Estimates from a network trained on simulations for known or invented materials:

When melt-quenched amorphous Si0.27S0.73 is calculated with ML-HSE06 (remark: a learned potential made the glass), the estimated electronic band gap ignoring tail states is 3.82 eV.

When melt-quenched amorphous Al0.59Si0.22Ta0.19O1.8 is calculated with ML-r²SCAN (remark: a learned potential made the glass), the estimated bandgap with tail states is 3.91 eV.

We ran ML-HSE06 on melt-quenched amorphous Al0.14Ge0.42Se0.44 (remark: a learned potential made the glass) and found that its estimated electronic band gap ignoring tail states is 1.91 eV.

We ran ML-r²SCAN on melt-quenched amorphous Al0.49Y0.33Si0.18O1.59 (remark: a learned potential made the glass) and found that its estimated bandgap with tail states is 4.40 eV.

When melt-quenched amorphous yttrium silicon aluminum oxynitride (Si/(Y+Si+Al) = 0.38, Al/(Y+Si+Al) = 0.05, N/(N+O) = 0.12) is calculated with ML-HSE06 (remark: a learned potential made the glass), the estimated bandgap with tail states is 4.72 eV.

When amorphous Al51Y26Si23 oxide is calculated with ML-r²SCAN (remark: a learned potential made the glass), the estimated bandgap with tail states is 4.44 eV.

We ran ML-r2SCAN+D3 on melt-quenched amorphous Ge0.11Te0.55Se0.34 (remark: a learned potential made the glass) and found that its estimated electronic band gap ignoring tail states is 1.10 eV.

We ran ML-r²SCAN on melt-quenched amorphous silicon titanium oxynitride (Ti/(Si+Ti) = 0.07, N/(N+O) = 0.06) (remark: a learned potential made the glass) and found that its estimated bandgap with tail states is 2.98 eV.

We ran ML-r2SCAN+D3 on melt-quenched amorphous Ge0.16Sb0.2Te0.64 (remark: a learned potential made the glass) and found that its estimated electronic band gap ignoring tail states is 0.93 eV.

When melt-quenched amorphous silicon yttrium aluminum scandium oxynitride (Y/(Si+Y+Al+Sc) = 0.33, Al/(Si+Y+Al+Sc) = 0.25, Sc/(Si+Y+Al+Sc) = 0.09, N/(N+O) = 0.4) is calculated with ML-r²SCAN (remark: a learned potential made the glass), the estimated bandgap with tail states is 3.22 eV.

When amorphous Si73Ti27 oxide is calculated with ML-HSE06 (remark: a learned potential made the glass), the estimated bandgap with tail states is 4.92 eV.

We ran ML-r2SCAN+D3 on melt-quenched amorphous Ge0.16Si0.21S0.63 (remark: a learned potential made the glass) and found that its estimated electronic band gap ignoring tail states is 2.56 eV.

We ran ML-HSE06 on amorphous As65Sr35 oxide (remark: a learned potential made the glass) and found that its estimated bandgap with tail states is 4.51 eV.

We ran ML-r²SCAN on melt-quenched amorphous Si0.84La0.16O1.92 (remark: a learned potential made the glass) and found that its estimated bandgap with tail states is 4.56 eV.

We ran ML-r²SCAN on melt-quenched amorphous Ti0.78Sr0.17Si0.05O1.83 (remark: a learned potential made the glass) and found that its estimated bandgap with tail states is 3.01 eV.

When melt-quenched amorphous Ge0.22Sb0.07Te0.71 is calculated with ML-r2SCAN+D3 (remark: a learned potential made the glass), the estimated electronic band gap ignoring tail states is 0.91 eV.

When melt-quenched amorphous Y0.58Al0.36Si0.06O1.53 is calculated with ML-r²SCAN (remark: a learned potential made the glass), the estimated bandgap with tail states is 4.22 eV.

We ran ML-HSE06 on melt-quenched amorphous Al0.48Si0.46Y0.06O1.73 (remark: a learned potential made the glass) and found that its estimated bandgap with tail states is 5.67 eV.

We ran ML-r2SCAN+D3 on melt-quenched amorphous Ge0.24Sb0.12Te0.21Se0.43 (remark: a learned potential made the glass) and found that its estimated electronic band gap ignoring tail states is 1.34 eV.

When melt-quenched amorphous silicon aluminum scandium oxynitride (Al/(Si+Al+Sc) = 0.26, Sc/(Si+Al+Sc) = 0.06, N/(N+O) = 0.17) is calculated with ML-HSE06 (remark: a learned potential made the glass), the estimated bandgap with tail states is 4.67 eV.

We ran ML-HSE06 on melt-quenched amorphous Al0.53Si0.25La0.15Y0.07O1.625 (remark: a learned potential made the glass) and found that its estimated bandgap with tail states is 5.53 eV.

When melt-quenched amorphous Si0.37Te0.19Se0.44 is calculated with ML-HSE06 (remark: a learned potential made the glass), the estimated electronic band gap ignoring tail states is 2.45 eV.

When amorphous As43Ti29Sc28 oxynitride with 8% N is calculated with ML-HSE06 (remark: a learned potential made the glass), the estimated bandgap with tail states is 3.80 eV.

We ran ML-r²SCAN on amorphous Y39Sr37Si24 oxide (remark: a learned potential made the glass) and found that its estimated bandgap with tail states is 3.99 eV.